Estimates, from a fitted model

For each compound: ML-estimated band-gap energy [eV]; ML-estimated bulk modulus [gigapascals]; ML-estimated heat of formation [eV/at.]; ML-estimated thermal conductivity [W/(m K)]; ML-estimated Debye characteristic temperature [K]
In2Se2.22Te0.78 is 1.50 22.8 -0.58 0.96 160
Li2Mg0.85Be0.15Ti3S8 is 1.01 67 -1.5 1.35 380
Ag3ZnTe2 is 0.67 50.1 -0.24 0.332 150
Hf0.12Ti0.88S2 is 0.79 45.7 -1.5 4.03 320
Nd0.001Ga0.999N is 3.36 204 -0.74 140 630
Ba3P3ClS10 is 3.58 28.3 -1.3 0.94 220
Hf0.9Zr0.1S2 is 1.86 38.6 -1.8 5.6 230
WTeO5 is 3.43 51 -1.7 1.88 290